monoclinic TlPu(CO₃)₂ [C2/c] was studied in ML-DFT (r2SCAN), where its static relative permittivity equals 11.5.

monoclinic HgUO₄ [P2/c] was studied in ML-HSEsol, where its static relative permittivity equals 13.3.

tetragonal ZrRu₂O₆ [P4₂/mnm] was studied in ML-DFT (r2SCAN), where its static relative permittivity equals 31.8.

Within ML-r2SCAN+U and HSE06, orthorhombic CeFeO₃ [Pnma] is found to have a static relative permittivity of 27.7.

Within ML-DFT (r2SCAN), ScSbF8 [P21/m] is found to have a static relative permittivity of 6.32.

rhombohedral Sr₂BiIn₃O₈ [R3m] was studied in ML-DFT (r2SCAN), where its static relative permittivity equals 12.1.

monoclinic Zn₂Ge₂As₃P [C2] was studied in ML-DFT (r2SCAN), where its static relative permittivity equals 14.2.

CoFeF5 [C2/c] was studied in ML-r2SCAN+U, with HSE06's ε∞, where its static relative permittivity equals 8.4.

orthorhombic Ge(PO₄)F [Pnma] was studied in ML-DFT (r2SCAN), where its static relative permittivity equals 7.0.

Within ML-r2SCAN and r2SCAN+rVV10, monoclinic Sr₅SnSe₆ [C2/m] is found to have a static relative permittivity of 20.3.

Within ML-DFT (r2SCAN), Pb17BiTi6O36 [Pm] is found to have a static relative permittivity of 34.3.

Within ML-PBEsol+U, trigonal CaMo₂O₄ [P3̄] is found to have a static relative permittivity of 10.2.